Neural-network predictions for possibly hypothetical materials:

compound; space group; system; theory; remark; result
ZnY2Se4; Pnma, no. 62; -; ML-r2SCAN; -; ε∞ (r2SCAN) 6.21
SrGe on a ZnO(000-1) substrate; -; -; ML-r²SCAN with HSE06 band edges; this method failed a lab check; n-SBH -0.01 eV
GaIrGe(10-14) surface; R-3m, no. 166; -; ML-r2SCAN; -; work function 4.63 eV
amorphous Ge6Sb11Te61S22; -; -; ML-r²SCAN+D3; a learned potential made the glass; predicted band gap excluding tail states 1.04 eV
Ba2FeRuO6; Fm-3m; -; ML-r²SCAN+U and HSE06; -; static dielectric constant 42.7
Hg4CrHf2Na2SeS9(010) surface; C2/m, no. 12; -; ML-r2SCAN; -; specific surface energy 0.32 J/m²
Zr4BN3; P63/mmc; (11-20) surface; ML-r2SCAN; -; work function 2.93 eV
MgCdSe2; I-42d; (110) surface, from the bulk band edges; ML-HSE06; -; valence band maximum below the vacuum level 6.63 eV